Surrogate-model predictions

Q: What does ML-estimated r2SCAN+rVV10 give for ZrN(100) with a Ga(100) overlayer?
A: The work of interfacial separation is 1.63 J/m2.

Task: estimate the ML-estimated r2SCAN+rVV10 result for P21/m V2O5(001) on P-3m1 Li2CeP2(0001).
Answer: work of interfacial separation 0.85 J/m2

Task: estimate the ML-estimated r2SCAN+rVV10 result for Fd-3m LaNi2(111) on Pnnm RuSb2(110) (remark: this method failed a lab check: work of separation).
Answer: work of interfacial separation 2.29 J/m2

Q: What does ML-estimated r2SCAN+rVV10 give for Fd-3m TiW(111) [bcc (111)] on P63/mmc Ti(0001)?
A: The work of interfacial separation is 5.05 J/m2.

Task: estimate the ML-estimated r2SCAN+rVV10 result for ferroelectric orthorhombic HfO2(210) with a trigonal GeO2(10-10) overlayer.
Answer: work of interfacial separation 3.04 J/m2

Q: What does ML-estimated r2SCAN+rVV10 give for LuPd(110) with a NiSi(001) overlayer?
A: The work of interfacial separation is 3.09 J/m2.

Task: estimate the ML-estimated r2SCAN+rVV10 result for TiTe2(0001) with a Ru(10-11) overlayer.
Answer: work of interfacial separation 2 J/m2

Task: estimate the ML-estimated r2SCAN+rVV10 result for MoSi2(101) with an YGe(001) overlayer.
Answer: work of interfacial separation 2.23 J/m2

Task: estimate the ML-estimated r2SCAN+rVV10 result for I4/mmm ZrH2(101) on Im-3m Cr(111).
Answer: work of interfacial separation 2.56 J/m2

Task: estimate the ML-estimated r2SCAN+rVV10 result for the LiCl(110)–Pt3Sn(111) interface (remark: this method failed a lab check: a work of adhesion's change between two substrates).
Answer: work of separation (WoS) 0.47 J/m2

Q: What does ML-estimated r2SCAN+rVV10 give for P4/mmm MnPt(001) on I-4 Cu2ZnSnSe4(100) (remark: this method failed a lab check: work of separation)?
A: The work of interfacial separation is 2.17 J/m2.

Task: estimate the ML-estimated r2SCAN+rVV10 result for tetragonal BaTiO3(110) with a MgAu(110) overlayer (remark: this method failed a lab check: work of separation).
Answer: work of interfacial separation 1.15 J/m2

Task: estimate the ML-estimated r2SCAN+rVV10 result for K2PdCl4(001) with a BaS(100) overlayer.
Answer: work of interfacial separation 0.28 J/m2

Task: estimate the ML-estimated r2SCAN+rVV10 result for Fm-3m Na2Se(111) on Fm-3m SnF3(111).
Answer: work of interfacial separation 0.7 J/m2

Task: estimate the ML-estimated r2SCAN+rVV10 result for Co2MnSi(110) with a Zr3Si(110) overlayer.
Answer: work of interfacial separation 3.76 J/m2

Task: estimate the ML-estimated r2SCAN+rVV10 result for AlInP2(112) [zincblende (110)] with a SrTl(110) overlayer (remark: this method failed a lab check: work of separation).
Answer: work of interfacial separation 1.44 J/m2

Task: estimate the ML-estimated r2SCAN+rVV10 result for P4/mmm FePd(001) on Cmce KO(110) (remark: this method failed a lab check: work of separation).
Answer: work of interfacial separation 1.24 J/m2

Q: What does ML-estimated r2SCAN+rVV10 give for CaIr2P2(0001) with a Mo(110) overlayer (remark: this method failed a lab check: work of separation)?
A: The work of interfacial separation is 3.58 J/m2.

Task: estimate the ML-estimated r2SCAN+rVV10 result for the SrO(110)–Ce(111) interface (remark: this method failed a lab check: a work of adhesion's change between two substrates).
Answer: work of separation (WoS) 1.83 J/m2

Q: What does ML-estimated r2SCAN+rVV10 give for CdO(100) with a Ti3AlC(100) overlayer (remark: this method failed a lab check: work of separation)?
A: The work of interfacial separation is 2.67 J/m2.

Q: What does ML-estimated r2SCAN+rVV10 give for ScPt3(110) with a PdHg(101) overlayer?
A: The work of interfacial separation is 2.81 J/m2.

Task: estimate the ML-estimated r2SCAN+rVV10 result for the Y-terminated YB2(11−21)–W(110) interface (remark: this method has passed no lab check, and failed one on pairs that react).
Answer: work of separation (WoS) 2.39 J/m2

Task: estimate the ML-estimated r2SCAN+rVV10 result for Ta3N5(110) with an Al5C3N(0001) overlayer.
Answer: work of interfacial separation 1.63 J/m2

Task: estimate the ML-estimated r2SCAN+rVV10 result for P63/mmc NiSb(0001) on P4/nmm LaOF(101) (remark: this method failed a lab check: work of separation).
Answer: work of interfacial separation 1.69 J/m2

Q: What does ML-estimated r2SCAN+rVV10 give for the Mo2N(001)–Ru(0001) interface (remark: this method has passed no lab check, and failed one on pairs that react)?
A: The work of separation (WoS) is 4.15 J/m2.

Q: What does ML-estimated r2SCAN+rVV10 give for CuAl2(101) with a Nb2C(100) overlayer?
A: The work of interfacial separation is 3.77 J/m2.

Q: What does ML-estimated r2SCAN+rVV10 give for AlAs(100) with a Cu2S(101) overlayer?
A: The work of interfacial separation is 1.25 J/m2.

Task: estimate the ML-estimated r2SCAN+rVV10 result for CaCd2P2(10-11) with a tetragonal PbTiO3(100) overlayer.
Answer: work of interfacial separation 1.2 J/m2

Task: estimate the ML-estimated r2SCAN+rVV10 result for Pm-3m TiRe(110) on Pmmn Cu3Sn(021).
Answer: work of interfacial separation 3.51 J/m2

Task: estimate the ML-estimated r2SCAN+rVV10 result for Nd2O2S(0001) with an AgCd2GaS4(100) overlayer.
Answer: work of interfacial separation 0.65 J/m2

Q: What does ML-estimated r2SCAN+rVV10 give for TlSe(100) with a Na2S(111) overlayer?
A: The work of interfacial separation is 0.26 J/m2.

Q: What does ML-estimated r2SCAN+rVV10 give for Sr2GeSe4(100) with a CsBr(110) overlayer?
A: The work of interfacial separation is 0.5 J/m2.